Estimates for ideal, clean interfaces

According to ML-predicted r²SCAN+rVV10, SiTe2 (10-10) [P-3m1] on top of Ti (0001) [P63/mmc] has a work of separation W_sep of 2.79 J/m².
At the ML-predicted r²SCAN+rVV10 level, R-3m RbTmO2(10-14) on P63mc CuI(11-20) shows a work of separation W_sep of 0.56 J/m².
According to ML-predicted r²SCAN+rVV10, Ru7B3 (0001) [P63mc] on top of BaF2 (111) [Fm-3m] (remark: this method failed a lab check: work of separation) has a work of separation W_sep of 1.02 J/m².
According to ML-predicted r²SCAN+rVV10, Im-3m Cr(100) on Pm-3n V3Sn(110) has a work of separation W_sep of 4.3 J/m².
According to ML-predicted r²SCAN+rVV10, the β-YF3-structured YF3 (010)/Ag (001) interface (remark: this method failed a lab check: a work of adhesion's change between two substrates) has a work of separation W_sep of 0.4 J/m².
At the ML-predicted r²SCAN+rVV10 level, Ge (110) [Fd-3m] on top of ZnSiO3 (110) [C2/c] shows a work of separation W_sep of 1.07 J/m².
At the ML-predicted r²SCAN+rVV10 level, I41/amd Sn(101) on Pm-3m Sr3BiN(110) (remark: this method failed a lab check: work of separation) shows a work of separation W_sep of 1.19 J/m².
At the ML-predicted r²SCAN+rVV10 level, ThGe (100) [Fm-3m] on top of Ru (0001) [P63/mmc] shows a work of separation W_sep of 3.45 J/m².
According to ML-predicted r²SCAN+rVV10, YGe3 (021) [Cmcm] on top of CaSnF6 (11-20) [R-3] (remark: this method failed a lab check: work of separation) has a work of separation W_sep of 0.75 J/m².
At the ML-predicted r²SCAN+rVV10 level, Cmcm AgCuS(010) on Fm-3m Li2S(110) shows a work of separation W_sep of 0.64 J/m².
At the ML-predicted r²SCAN+rVV10 level, TiIr3 (100) [Pm-3m] on top of Na (100) [Im-3m] shows a work of separation W_sep of 1.8 J/m².
According to ML-predicted r²SCAN+rVV10, Ta3B2 (110) [P4/mbm] on top of V2AlC (10-10) [P63/mmc] has a work of separation W_sep of 3.15 J/m².
At the ML-predicted r²SCAN+rVV10 level, YGe3 (010) [Cmcm] on top of Ac2O3 (01-11) [P-3m1] (remark: this method failed a lab check: work of separation) shows a work of separation W_sep of 1.24 J/m².
At the ML-predicted r²SCAN+rVV10 level, ThNi2 (0001) [P6/mmm] on top of HfB2 (11-20) [P6/mmm] shows a work of separation W_sep of 5.16 J/m².
According to ML-predicted r²SCAN+rVV10, the Fe2P-structured Pd2Si (0001)/Ag (001) interface (remark: this method has passed no lab check, and failed one on pairs that react) has a work of separation W_sep of 2.32 J/m².
According to ML-predicted r²SCAN+rVV10, ZrSiO4 (110) [I41/amd] on top of CrN (100) [Fm-3m] has a work of separation W_sep of 1.26 J/m².